Surrogate-model predictions

dimolybdenum boride (211)/cadmium(0001) interface by ML-estimated r2SCAN+rVV10 => ideal work of separation (W_sep) 2.14 J m⁻²
molybdenum disilicide (001)/zirconium(10-10) interface by ML-estimated r2SCAN+rVV10 => ideal work of separation (W_sep) 4.33 J m⁻²
cubic tantalum nitride (100)/Ti3B4(001) interface by ML-estimated r2SCAN+rVV10 => ideal work of separation (W_sep) 5.27 J m⁻²
P63/mmc Cd(10-10) on I4/mmm Pt2Si(112) by ML-estimated r2SCAN+rVV10 => ideal work of separation (W_sep) 2.37 J m⁻²